Throughout this document, values are a machine-learned model's estimates of what the named functional would produce, not calculations or measurements. Some random noise has been added.

We consider an interface holding 1.3e15 atoms/cm² of N between niobium(110) and TiO2-terminated barium titanate (001) (remark: not checked against measurements), for which the ML-predicted r2SCAN relaxed work of separation is 0.74 J/m^2.
Estimated binding energy (neutral pair relative to its separate neutral parts, positive if bound) for substitutional Pd on the Te site adjacent to one Nb atom adsorbed on the sheet in 1L-MoTe$_2$ (ML-predicted HSE06): 0.5 eV.
Applied to a single Cr interstitial at the interface between a-Si$_{0.9}$Ge$_{0.1}$O$_2$ and silicon(100) (remark: an idealized interface; a learned potential made the glass), ML-predicted r2SCAN gives the segregation energy as -0.1 eV.
Next is the titanium nitride (001)/tantalum disilicide (10$\bar{1}$1) interface after the addition of an amount of C equivalent to 1/2 ML (remark: this method has passed no lab check, and failed one on pairs that react), where ML-predicted r2SCAN+rVV10 puts the interfacial work of separation (both surfaces relaxed, impurity retained by the one that binds it more strongly) at about 0.86 J/m^2.
